Throughout this document, values are a machine-learned model's estimates of what the named functional would produce, not calculations or measurements. Some random noise has been added.

Modelling the 1NN complex of the P_N substitutional defect with Na at a site normally held by B in cubic BN (remark: all defects neutral) with estimated HSE06, one finds that the defect-defect binding energy is 1.00 eV.
Method: estimated r2SCAN; property: segregation energy (best interface site versus semiconductor bulk, negative values favour pile-up); structure: an extra Co atom between lattice sites at the Pb/Si(111) interface (remark: an idealized interface); value: -1.4 eV.
Our estimated r2SCAN estimate of the interface segregation energy for S at an interstitial site at the Si(110) face beneath a layer of PtSn4 (relaxed from COD 1522862) (remark: an idealized interface) is -1.78 eV.
The estimated r2SCAN+rVV10 data give the relaxed separation work (lower of the values for leaving the impurity on the film or on the substrate) for the Sb(0001)/TiSi2(001) (C54 structure) boundary decorated with S at a dose of 5.1e14 cm^-2 (remark: this method has passed no lab check, and failed one on pairs that react) as 0.4 J/m².
Next is Bi(0001) deposited over 8.8 Si atoms per square nanometre on NiSi(111) (MnP structure) (remark: not checked against measurements), where estimated r2SCAN puts the work of separation after relaxation at 0.6 J/m².
Based on estimated HSE06, the defect-pair binding energy for a defect pair in Y2O3 (Ia-3) with an interstitial Cl atom next to an extra Pd atom between lattice sites (remark: all defects neutral) is estimated at about 3.4 eV.
Here the neutral binding energy (referenced to the two isolated neutral defects, positive if pairing is favoured) for a single Cr interstitial and Re on the Si sublattice on neighbouring sites in SiGe, ordered as zinc blende (the real alloy is random) is given by estimated HSE06 as 2.2 eV.
For the film-substrate work of separation (including relaxation, with the impurity remaining on the surface where it is more stable) for V(110) on LiTaO3(10-10) (lithium niobate structure) with 6.4 Cr atoms per square nanometre trapped beneath the film (remark: not checked against measurements), the estimated r2SCAN value is 1.7 J/m2.
When S on the Si sublattice at the interface that SiGe(001) forms with CoSi2 (fluorite type) (remark: an idealized interface) is treated with estimated r2SCAN, the segregation energy is -2.6 eV.
In the estimated HSE06 description of the nearest-neighbour configuration of an extra H atom between lattice sites and the Bi-on-O substitution in wurtzite BeO, the binding energy (neutral pair relative to its separate neutral parts, positive if bound) is 4.4 eV.
With the estimated r2SCAN+rVV10 functional, the relaxed work of separation (cost per unit area of detaching the film, with the impurity on the more favourable face) for Mg(0001) on fluorite-type CaF2(111) with S at a coverage of 3/4 ML between them (remark: this method failed a lab check: a work of adhesion's change between two substrates) works out to 0.5 J/m².
Here the interface segregation energy for a substitutional Ga atom sitting between the Ti2AlN film and the Si(001) surface (remark: an idealized interface) is given by estimated r2SCAN as about -0.99 eV.
Property: complex binding energy (sum of the two neutral formation energies minus that of the neutral pair); system: Mg on the Ge sublattice directly beside Br at a site normally held by Ge in SiGe, ordered as zinc blende (the real alloy is random); estimated HSE06 value: 1.83 eV.
System: the Ta/Ge(001) heterointerface hosting C on the Ge sublattice (remark: an idealized interface); functional: estimated r2SCAN; interfacial segregation energy: -1.70 eV.
The short answer is that the estimated r2SCAN interfacial segregation energy for B on a host lattice site located at the Si(111)/PtGe (MnP type) boundary (remark: an idealized interface) is -0.8 eV.
